Predictions of a model fitted to DFT

We ran ML-r²SCAN+rVV10 with HSE06 band edges on antisite magnesium on the selenium sublattice (MgSe) in BeMgSe<sub>2</sub> in No. 122 (remark: further charges may be stable) and found that its (+/0) charge transition level below the CBM is 1.17 eV. We ran ML-DD-RSH-CAM on N vacancy in Zn8Si7GeP8N8 in I212121 (remark: further charges may be stable) and found that its (+/0) charge transition level below the CBM is 1.01 eV.